Approximate values from a learned model for materials that may not exist (not simulated directly)

We ran ML-r2SCAN meta-GGA on orthorhombic Sc4CS3 [Cmmm, no. 65] and found that its T_vis of a 10 nm film is 60.5 %. We ran ML-r2SCAN meta-GGA on orthorhombic Y2CoPdNi4 [Amm2, no. 38] and found that its T_vis of a 10 nm film is 21.3 %. We ran ML-r2SCAN meta-GGA on tetragonal Ta2Ge9Mg [P4/mmm, no. 123] and found that its T_vis of a 10 nm film is 12.4 %. We ran ML-r2SCAN meta-GGA on orthorhombic CuAg6Zn5 [Cmmm, no. 65] and found that its T_vis of a 10 nm film is 51.5 %. When tetragonal Ba3Th3Ga6Sn7Pt2 [I4/mmm, no. 139] is calculated with ML-r2SCAN meta-GGA, the T_vis of a 10 nm film is 21.1 %. When cubic BaSrAuGa [F-43m, no. 216] is calculated with ML-r2SCAN meta-GGA, the T_vis of a 10 nm film is 41.2 %. When Bi5Ga3 [Cmmm] is calculated with ML-r2SCAN meta-GGA, the T_vis of a 10 nm film is 13.9 %. We ran ML-r2SCAN meta-GGA on Sr3Zn2Cu6Pb9 [I-43m] and found that its T_vis of a 10 nm film is 21.5 %. We ran ML-r2SCAN meta-GGA on Y6AlAg5Pt4Au3 [C2] and found that its T_vis of a 10 nm film is 33.0 %. We ran ML-r2SCAN meta-GGA on tetragonal GaPb4Sn5 [P4/mmm, no. 123] and found that its T_vis of a 10 nm film is 13.2 %. We ran ML-r2SCAN meta-GGA on La2NiVLi4 [Amm2] and found that its T_vis of a 10 nm film is 27.4 %. When tetragonal Sc2TiGa [P4/mmm, no. 123] is calculated with ML-r2SCAN meta-GGA, the T_vis of a 10 nm film is 27.2 %. When tetragonal LaMnGaSr2 [P4/nmm, no. 129] is calculated with ML-r2SCAN meta-GGA, the T_vis of a 10 nm film is 38.3 %. When triclinic Ni2RuSe4 [P-1, no. 2] is calculated with ML-r2SCAN meta-GGA, the T_vis of a 10 nm film is 27.2 %. We ran ML-r2SCAN meta-GGA on Sr2MgAu4Sn3 [P-4m2] and found that its T_vis of a 10 nm film is 26.8 %. When hexagonal Al4NiSiC2 [P-6m2, no. 187] is calculated with ML-r2SCAN meta-GGA, the T_vis of a 10 nm film is 29.8 %. We ran ML-r2SCAN meta-GGA on MgZrHgB3 [P-3m1] and found that its T_vis of a 10 nm film is 29.5 %. When orthorhombic RuZn2Al [Immm, no. 71] is calculated with ML-r2SCAN meta-GGA, the T_vis of a 10 nm film is 28.9 %. We ran ML-r2SCAN meta-GGA on rhombohedral Hf18In5Sn5Pt3 [R-3m, no. 166] and found that its T_vis of a 10 nm film is 23.0 %. We ran ML-r2SCAN meta-GGA on hexagonal Ga2AuIn [P6222, no. 180] and found that its T_vis of a 10 nm film is 11.6 %. When tetragonal MgRh5V2 [P4/mmm, no. 123] is calculated with ML-r2SCAN meta-GGA, the T_vis of a 10 nm film is 8.05 %. We ran ML-r2SCAN meta-GGA on monoclinic BeRhBi3 [C2/m, no. 12] and found that its T_vis of a 10 nm film is 18.7 %. When tetragonal W2AgPt2 [P4/mbm, no. 127] is calculated with ML-r2SCAN meta-GGA, the T_vis of a 10 nm film is 18.3 %. We ran ML-r2SCAN meta-GGA on SrMgAl2 [Cmcm] and found that its T_vis of a 10 nm film is 21.2 %.